Estimates from a network trained on simulations for known or invented materials (not simulated directly):

compound & space group & method & static dielectric constant \\
\hline
monoclinic Na2NpPuCl8 & P2/m & ML-r2SCAN+U+rVV10 and HSE06 & 8 \\
DyFeO3 orthoferrite & - & ML-r2SCAN+U, with HSE06's ε∞ & 24 \\
monoclinic Tm(OH)2F & P21/m & ML-r2SCAN and r2SCAN+rVV10 & 9 \\
monoclinic SiGe2Se2SO12 & P21 & ML-r2SCAN & 7 \\
tetragonal ZrSiMoO6 & P42mc & ML-r2SCAN and HSE06 & 26 \\
orthorhombic BaPuOF4 & Pca21 & ML-HSE06 & 11 \\
monoclinic BaZr(PO4)2 & C2/m & ML-r2SCAN & 13 \\
triclinic PdInTaO6 & P-1 & ML-r2SCAN, with HSE06's ε∞ & 19 \\
Ca2Mn2O7 & P-1 & ML-r2SCAN+U and HSE06 & 12 \\
β-ferric molybdate & - & ML-r2SCANh & 10 \\
trigonal BiCuS2 & P3m1 & ML-r2SCANh & 48 \\
Ba2ThSn6N23 & P-1 & ML-r2SCAN & 16 \\